Machine-learning estimates, not calculations

1. beta-Ga2O3, Zn on Ga's site next to interstitial Fe: ML-HSE06 binding energy of the complex formed via Zn_Ga(0) + Fe_i(+2) → Zn_Ga–Fe_i(+2) 0.61 eV
2. baddeleyite (ZrO2), complex of W substituting for Zr and C at a site normally held by Zr at nearest-neighbour separation: ML-predicted HSE06 equilibrium binding energy at the conduction band's bottom 0.47 eV
3. diamond cubic Si [Fd-3m], interstitial Cr next to interstitial O: ML-estimated HSE06 binding energy (positive if they attract) (Cr_i(+1) + O_i(0) → Cr_i–O_i(+1)) 0.53 eV
4. polar orthorhombic HfO2, nearest-neighbor pair of molybdenum substituting for hafnium and aluminum replacing a hafnium atom: surrogate HSE06 binding energy (positive if they attract) (Al_Hf(-1) + Mo_Hf(-6) → Al_Hf–Mo_Hf(-7)) -0.39 eV
5. α-quartz SiO2, K on Si's site next to a vacancy of Si: estimated HSE06 association energy for K_Si(-2) + v_Si(0) → K_Si–v_Si(-2) 4.08 eV
6. alpha-Al2O3 [R-3c], Fe on the Al sublattice adjacent to Be occupying one Al site: estimated HSE06 binding energy at E_F = the conduction band's bottom -0.73 eV
7. rutile TiO2, single Nb atom replacing Ti directly beside interstitial Cu: surrogate HSE06 pair binding energy (Nb_Ti(0) + Cu_i(0) → Nb_Ti–Cu_i(0)) 0.17 eV
8. α-quartz GeO2, 1NN complex of a single Cr interstitial with Li on the Ge sublattice: estimated HSE06 pair binding energy for a Fermi level at the conduction band's bottom 2.49 eV